A machine-learned model estimated all of the following values to approximate the stated functional; they are not calculations or measurements. Some random noise has been added.

The surrogate r²SCAN value of the interfacial segregation energy (energy at the preferred interface site, taking the semiconductor interior as zero) for the Cr/SiGe(001) interface with the Co_i defect (remark: an idealized interface) is about -2.3 eV.
Result for In on Si's site next to interstitial S in diamond cubic Si (Fd-3m), surrogate HSE06 level, complex binding energy for neutral pair from neutral constituents (energy released on pairing): 0.45 eV.
For a system consisting of Cu on Al's site next to interstitial Mo in theta-Al2O3 (C2/m), the surrogate HSE06 binding energy Eb (isolated defects minus complex) for neutral defects is 7.3 eV.
As for the titanium interstitial at the Ge(111) face beneath a layer of Ta5Sb4 (remark: an idealized interface), the segregation energy per atom (most stable interface position minus a position inside the semiconductor) with surrogate r²SCAN comes out at about -2.69 eV.
For a complex of a Ta interstitial and a vanadium-on-Al substitution in rhombohedral perovskite LaAlO3, surrogate HSE06 gives the binding energy (positive if they attract) (between neutral defects) as 2.9 eV.
The value we adopt for the surrogate r²SCAN interface segregation energy of the Sb_Si substitutional defect located at the Si(111)/TiGe2 boundary (remark: an idealized interface) is about -0.6 eV.
Estimated association energy (energy cost of separating the pair) for neutral pair from neutral constituents for the La_Si–F_Si center in zincblende SiGe (F-43m, atomically ordered alloy) (surrogate HSE06): 2.88 eV.
What does surrogate r2SCAN+rVV10 give for the work of separation after relaxation of B-terminated CuAl2-type Ta2B(001) coated with K(110), with 2.00 ML of titanium at the boundary (remark: this method has passed no lab check, and failed one on pairs that react)? 1.0 J m⁻².
